Estimates for ideal, clean interfaces

We ran surrogate r²SCAN+rVV10 on SiC(100) (F4̄3m)/tetragonal Ba₃In₂O₆(001) and found that its work of separation per unit area is 2.74 J/m2. When fcc Cu(111)/face-centered cubic Al(111) is calculated with surrogate r²SCAN+rVV10, the work of separation per unit area is 2.98 J/m2.